Surrogate-model predictions

monoclinic HfO2, Ni on the Hf sublattice as a nearest neighbour of the Sc-on-Hf substitution; ML-predicted HSE06 (remark: shallow levels aren't counted); ε(-1/-2) above the valence band maximum: 1.79 eV
wurtzite AlN, W on Al's site next to Y on Al's site; ML-HSE06 (remark: shallow levels aren't counted); transition level above valence band (+1/0): 3.86 eV